Q: What does ML-r²SCAN with spin–orbit coupling give for RaAl$_2$TeSe$_3$ in P1, no. 1?
A: The linear-in-k valence-band spin-splitting parameter is 0.239 eV Å.

Task: estimate the ML-r2SCAN result for ScCuAg in P4/nmm, no. 129.
Answer: electronic DOS at the Fermi energy 0.34 per eV per atom

Task: estimate the ML-r2SCAN result for Ac$_2$CoCuC in P4/mmm, no. 123.
Answer: B/G ratio 2.1

Task: estimate the ML-r²SCAN+U result for Cr$_6$Ni$_2$Mo$_3$O$_{20}$ in Fd$\bar{3}$m, no. 227.
Answer: largest gap in the phonon spectrum 38 cm⁻¹

Task: estimate the ML-r2SCAN result for Sr$_2$Mg$_{12}$Si$_7$ in P$\bar{6}$, no. 174.
Answer: elastic constant C$_{13}$ 26 GPa

Q: What does ML-r2SCAN give for Pb$_2$Pd$_3$La in Cmmm, no. 65?
A: The rms Fermi velocity ⟨v_F²⟩^(1/2) is 5.8 ×10⁵ m/s.

Task: estimate the ML-r2SCAN result for Y$_3$Mg$_2$Ta$_4$ in C2/m, no. 12.
Answer: ε″ (interband, 0.75 eV) 54

Q: What does ML-r2SCAN give for Ta$_2$Mn$_3$In in P6$_3$/mmc, no. 194?
A: The volume scaling exponent of the magnetic moment is 1.5.

Task: estimate the ML-r²SCAN shifted to the HSE06 gap with spin–orbit coupling result for LaBi2O4Br in P4/mmm.
Answer: energy at which direct absorption first reaches 10 per micrometre 3.5 eV

Q: What does ML-r²SCAN+U give for La$_3$CuCo$_2$O$_9$ in P$\bar{3}$c1, no. 165?
A: The maximum local magnetic moment is 1.9 μB.

Task: estimate the ML-r2SCAN result for Lu$_3$AlO in Pm$\bar{3}$m, no. 221.
Answer: E$_{coh}$ per atom 5.3 eV atom⁻¹

Q: What does ML-r²SCAN+U shifted to the HSE06 gap give for Nb2CrTe9H3O24 in P21?
A: The energy at which direct absorption first reaches 1 per micrometre is 4.0 eV.